Surrogate-model predictions (not calculations):

[ML-r²SCAN] Ga11KO17 [#194]: electronic dielectric constant = 3.56
[ML-r²SCAN] LiZnInS3 [R3m]: ε∞ (r2SCAN) = 5.43
[ML-r²SCAN and r²SCAN+rVV10] O4P2Pb [#166]: electronic dielectric constant = 3.88
[ML-r²SCAN] As2Sn [#55]: electronic dielectric constant = 12.8
[ML-HSE06, on the structure from r²SCAN+U+rVV10] V3In2Cl8 [P2/c]: high-frequency dielectric constant (HSE06) = 3.80
[ML-r²SCAN] Cu2O4Si [#122]: ε∞ (r2SCAN) = 4.28
[ML-r²SCAN] BaCl2·H2O [#62]: electronic dielectric constant = 2.83
[ML-HSE06] Li3InBr6 [C2/c]: electronic dielectric constant = 3.48
[ML-r²SCAN and r²SCAN+rVV10] As8Ba10Bi2CaTe2 [#7]: electronic dielectric constant = 9.0
[ML-r²SCAN+U and HSE06] Br2CoFLi [#72]: electronic dielectric constant = 3.07
[ML-HSE06] Bi4O11Rb2 [#12]: electronic dielectric constant = 3.90
[ML-r²SCAN and r²SCAN+rVV10] Ag2Au2Ba3HgS6 [#115]: electronic dielectric constant = 7.05
[ML-r²SCAN] CeS2Tl [#166]: ε∞ (r2SCAN) = 6.44
[ML-HSE06] InNbO6Ti [#102]: electronic dielectric constant = 5.14
[ML-r²SCANh] As4BeMgSi2 [#12]: electronic dielectric constant = 9.2
[ML-r²SCAN and r²SCAN+rVV10] Al3LiS2Sc2Se8Sr2 [#195]: electronic dielectric constant = 5.72
[ML-HSE06] BaN4Sr2W [#61]: electronic dielectric constant = 4.76
[ML-r²SCAN] Ge7Se16Ti [#187]: ε∞ (r2SCAN) = 7.87
[ML-r²SCAN] CaGeO5Zr [#15]: ε∞ (r2SCAN) = 3.57
[ML-HSE06] NiO6ScTe [#5]: electronic dielectric constant = 4.80
[ML-HSE06] Li5Mn5Nb3O42V9 [#12]: electronic dielectric constant = 4.68
[ML-HSE06] Gd8W9Mo3O48 [R3]: electronic dielectric constant = 2.76
[ML-r²SCAN] AlN3W [#11]: electronic dielectric constant = 6.34
[ML-r²SCAN] ordered Mg0.75Zn0.25Se [#215]: electronic dielectric constant = 4.66